# Properties predicted by machine learning for possibly hypothetical materials

| Crystal | Symmetry | Theory | Density of states at the Fermi level with spin-orbit coupling [per eV per atom] |
|---|---|---|---|
| Ni2Cu | P-3m1 | ML-r2SCAN | 0.98 |
| HfTi2YPd3As4 | Pm | ML-r2SCAN | 0.443 |
| In3RhSc4 | Im-3m, No. 229 | ML-r2SCAN | 0.528 |
| Li2La4Mg4NiGe3Au2 | I4/mmm | ML-r2SCAN | 0.258 |
| CoGa5La3 | P-62m, No. 189 | ML-r2SCAN | 0.537 |
| MgV6W | Amm2, No. 38 | ML-r2SCAN | 0.98 |
| Mg5Zr3 | Pmc21, No. 26 | ML-r2SCAN | 0.613 |
| Ti3Ge3Sb2 | Pmm2 | ML-r2SCAN | 0.309 |